Surrogate-model predictions

When the P42/ncm AuBr (001)/Fm-3m MgS (100) interface is calculated with estimated r²SCAN+rVV10, the work of separation is 0.21 J m⁻².

We ran estimated r²SCAN+rVV10 on the P63/mmc Sr (10-11)/P-3m1 CaMg2As2 (10-11) interface (remark: this method failed a lab check: work of separation) and found that its work of separation is 1.07 J m⁻².

When the Fm-3m ErAs (100)/Fm-3m NdN (100) interface is calculated with estimated r²SCAN+rVV10 (remark: this method failed a lab check: work of separation), the work of separation is 1.13 J m⁻².

When the Pbcn Rh2O3 (100)/I41/a SrMoO4 (001) interface is calculated with estimated r²SCAN+rVV10, the work of separation is 1.94 J m⁻².